Output of a DFT surrogate for real and hypothetical materials (not calculations).

Compound  Symmetry  Case  Functional  Remark  Result
P6/mmm YGa2(10-11) on Fd-3m MgGa2O4(110)  -  -  ML-r2SCAN+rVV10 with HSE06 band edges  this method failed a lab check  electron barrier 1.2 eV
Ge2Mg  No. 58  (0 1 0)-oriented surface  ML-PBEsol  -  work function 4.2 eV